Q: What does ML-r²SCAN with HSE06 band edges give for O vacancy in BaSr2TeO6 (P21/c) (remark: further charges may be stable)?
A: The (0/-) acceptor level above the valence band is 4.19 eV.

Task: estimate the ML-DFT-r2SCAN result for amorphous SiO2/HfO2 with an oxide layer of 75% Sn and 25% Rb (remark: a learned potential made the glass; this method failed a lab check; the HfO2 is largely crystalline).
Answer: gate threshold voltage shift -0.588 V